ML estimates for materials that may not exist

crystalline Al₃Ta on top of amorphous ZrO₂, interfacial oxygen 2 nm⁻²; ML-r2SCAN (remark: a learned potential made the glass; this method failed a lab check); Φm,eff 3.69 eV
largely disordered BeHf on top of amorphous ZrO₂; ML-r2SCAN (remark: a learned potential made the glass; this method failed a lab check); Φm,eff 3.61 eV
Ag₃Ir on top of amorphous SiO₂; ML-r2SCAN (remark: a learned potential made the glass; this method failed a lab check); Φm,eff 4.01 eV
Hf3Re on amorphous HfO2; ML-r2SCAN (remark: a learned potential made the glass; this method failed a lab check); Φm,eff 3.47 eV